Surrogate-model predictions

The C_Si-Cu_Si pair in 4H-SiC was studied in ML-estimated HSE06, where its pair binding energy (C_Si(0) + Cu_Si(-3) → C_Si–Cu_Si(-3)) equals 0.07 eV. The 1NN complex of Re occupying one Al site with the Ge_Al substitutional defect in w-AlN was studied in ML-estimated HSE06 (remark: shallow levels aren't counted), where its (-1/-2) level measured from the valence band maximum equals 5.07 eV.